# A fitted model's guesses for possibly hypothetical materials

rhombohedral Ba4Eu4F28MgNi3 in #155 by ML-r²SCAN+U shifted to the HSE06 gap => direct absorption onset at α = 10 μm⁻¹ 5.03 eV
orthorhombic cadmium beryllium selenide (CdBeSe2) in #33 by ML-r²SCAN+rVV10 shifted to the HSE06 gap => direct absorption onset at α = 10 μm⁻¹ 3.88 eV
triclinic Cl2H16MgN5O9P2 in #2 by ML-r²SCAN+rVV10 shifted to the HSE06 gap => direct absorption onset at α = 10 μm⁻¹ 7.67 eV
triclinic F12Si2Zn in #2 by ML-r²SCAN+rVV10 shifted to the HSE06 gap => direct absorption onset at α = 10 μm⁻¹ 5.15 eV
hexagonal tin calcium iron sulfide (Sn3CaFe2S8) in #179 by ML-r²SCAN+U shifted to the HSE06 gap => direct absorption onset at α = 10 μm⁻¹ 1.97 eV
CeMoVO6 in P21/c by ML-r²SCAN+U shifted to the HSE06 gap => direct absorption onset at α = 10 μm⁻¹ 1.58 eV
KCoF3 in Pm-3m by ML-r²SCAN+U shifted to the HSE06 gap => direct absorption onset at α = 10 μm⁻¹ 6.91 eV
triclinic GeO6V2 in #2 by ML-r²SCAN+U shifted to the HSE06 gap => direct absorption onset at α = 10 μm⁻¹ 2.89 eV
monoclinic nickel gold fluoride (NiAu2F8) in #12 by ML-r²SCAN+rVV10 shifted to the HSE06 gap => direct absorption onset at α = 10 μm⁻¹ 4.05 eV
orthorhombic As2H44N30PtS2 in #44 by ML-r²SCAN+rVV10 shifted to the HSE06 gap => direct absorption onset at α = 10 μm⁻¹ 4.71 eV
monoclinic cadmium vanadium fluoride (CdVF5) in #15 by ML-r²SCAN+U shifted to the HSE06 gap => direct absorption onset at α = 10 μm⁻¹ 7.03 eV
monoclinic Fe2GeNa2O6 in #3 by ML-r²SCAN shifted to the HSE06 gap => direct absorption onset at α = 10 μm⁻¹ 4.26 eV
MgHfSe3 in P21/m by ML-r²SCAN+rVV10 shifted to the HSE06 gap => direct absorption onset at α = 10 μm⁻¹ 2.48 eV
monoclinic potassium zinc tin phosphide (K2Zn3SnP4) in #8 by ML-r²SCAN shifted to the HSE06 gap => direct absorption onset at α = 10 μm⁻¹ 2.60 eV
orthorhombic Bi2OSe2 in #62 by ML-r²SCAN shifted to the HSE06 gap + SOC => direct absorption onset at α = 10 μm⁻¹ 1.59 eV
rhombohedral Cu3Mg6Nb4O36Ta2Ti6 in #161 by ML-r²SCAN shifted to the HSE06 gap => direct absorption onset at α = 10 μm⁻¹ 4.38 eV
orthorhombic calcium bismuth fluoride (CaBiF5) in #57 by ML-r²SCAN shifted to the HSE06 gap => direct absorption onset at α = 10 μm⁻¹ 7.25 eV
tetragonal ClCs2I5Ru in #107 by ML-r²SCAN+rVV10 shifted to the HSE06 gap => direct absorption onset at α = 10 μm⁻¹ 1.96 eV
triclinic C40H24CuCl6O6 in #2 by ML-r²SCAN+rVV10 shifted to the HSE06 gap => direct absorption onset at α = 10 μm⁻¹ 3.45 eV
ThH2S in Pmmn by ML-r²SCAN shifted to the HSE06 gap => direct absorption onset at α = 10 μm⁻¹ 3.50 eV
SrFeGe2O6 in C2/c by ML-r²SCAN+U shifted to the HSE06 gap => direct absorption onset at α = 10 μm⁻¹ 5.06 eV
monoclinic As2Ge4O9 in #14 by ML-r²SCAN shifted to the HSE06 gap => direct absorption onset at α = 10 μm⁻¹ 4.83 eV
trigonal MnO8P2Y in #164 by ML-r²SCAN+U shifted to the HSE06 gap => direct absorption onset at α = 10 μm⁻¹ 1.81 eV
tetragonal potassium indium bromide (K3InBr4) in #139 by ML-r²SCAN+rVV10 shifted to the HSE06 gap => direct absorption onset at α = 10 μm⁻¹ 3.44 eV